Compound; Symmetry; Functional; Result
BeAl2C2; P-3m1; ML-r2SCAN; average linear thermal expansivity at T = 300 K 7 ppm/°C
SrGa2B2O7; Cmcm; ML-r2SCAN, quasi-harmonic to first order; average linear CTE at 300 K (r2SCAN) 6 ppm/°C
MgLuC2; I4_1/amd; ML-r2SCAN, quasi-harmonic to first order; average linear CTE at 300 K (r2SCAN) 10 ppm/°C
TlRaO3; I4/mcm; ML-r2SCAN, quasi-harmonic to first order; average linear CTE at 300 K (r2SCAN) 19 ppm/°C
MnS2; Pa-3; ML-r2SCAN, quasi-harmonic to first order; average linear CTE at 300 K (r2SCAN) 11 ppm/°C
Nb6Co6C; Fd-3m; ML-r2SCAN; average linear thermal expansivity at T = 300 K 8 ppm/°C
Cr2Rh3; I4/mmm; ML-r2SCAN, quasi-harmonic to first order; average linear CTE at 300 K (r2SCAN) 10 ppm/°C
BaAlBO4; P21/c; ML-r2SCAN, quasi-harmonic to first order; average linear CTE at 300 K (r2SCAN) 8 ppm/°C
LuMoC2; Pnma; ML-r2SCAN, quasi-harmonic to first order; average linear CTE at 300 K (r2SCAN) 6 ppm/°C
HfTiN2; P4/mmm; ML-r2SCAN; average linear thermal expansivity at T = 300 K 8 ppm/°C
YZrGe2; Pbcm; ML-r2SCAN, quasi-harmonic to first order; average linear CTE at 300 K (r2SCAN) 10 ppm/°C
Ca4Ta2O9; P-3c1; ML-r2SCAN, quasi-harmonic to first order; average linear CTE at 300 K (r2SCAN) 8 ppm/°C
InGe2; P-3m1; ML-r2SCAN, quasi-harmonic to first order; average linear CTE at 300 K (r2SCAN) 12 ppm/°C
Nb3LuC2; P6_3/mmc; ML-r2SCAN, quasi-harmonic to first order; average linear CTE at 300 K (r2SCAN) 5 ppm/°C
CaMgCu4Te8; Cm; ML-r2SCAN; average linear thermal expansivity at T = 300 K 16 ppm/°C
Ta4B3N; Pm-3m; ML-r2SCAN; average linear thermal expansivity at T = 300 K 6 ppm/°C